According to ML-DFT-r2SCAN, the (100) face of orthorhombic In3Ir13 (Amm2) has a r²SCAN adsorption energy of H of -0.61 eV.
According to ML-DFT-r2SCAN, the (111) face of cubic CaLaZn2 (Fm-3m) has a NH3 adsorption energy (r2SCAN) of -0.76 eV.
At the ML model of the study of adsorption in HSE06 (starting from r²SCAN's structures) level, the (011) face of orthorhombic TbFe2GeN (Cmcm) shows an E_ad of F using HSE06 of -1.91 eV.
According to ML-RPBE, the (010) face of monoclinic Cu2HgSiTe3S (Cm) has an O adsorption energy (RPBE) of 0.55 eV.